Estimates, from a fitted model

For each compound: ML-estimated low-frequency dielectric constant; ML-estimated energy gap [eV]; ML-estimated energy of formation [eV/atom]; ML-estimated highest zone-center phonon frequency [cm⁻¹]
Ga₂Ba₃Si₃O₁₂ 9.5 5.59 -3.1 1015
Nd₂SiO₅ 13.2 5.95 -3.7 954
Fe₄CaS₇ 16.7 0.61 -0.79 413
SiS₁.₈O₀.₂ 5.9 4.02 -1.0 856
KPMoO₆ 10.6 3.17 -2.3 1229
Sn₂Ca₄La₃PrO₁₂ 23.9 3.60 -3.1 616
HfSi₂PdSe₇ 11.5 1.29 -0.75 506
CuIF 8.1 1.53 -0.9 346